Estimates, from a fitted model

For each compound: ML-estimated elastic constant C11 [GPa]; ML-estimated thermal conductivity [W m⁻¹ K⁻¹]; ML-estimated bulk modulus B [GPa]; ML-estimated formation enthalpy [eV per atom]
Mg3Ga2Si3O12, 279, 3.99, 163, -3.0
B2Pb2O7, 186, 4.75, 98, -1.7
Cs3Al2Fe3Bi2Br21, 26.2, 0.475, 14.2, -1.2
Fe0.855Mn0.095O, 242, 3.95, 161, -1.5
Os0.87Cr0.13, 640, 55, 372, -0.03
RhAg4, 167, 80, 124, 0.09
Eu3Mn2O7, 209, 3.41, 156, -2.9
Cr2Cl, 112, 4.35, 58, -0.53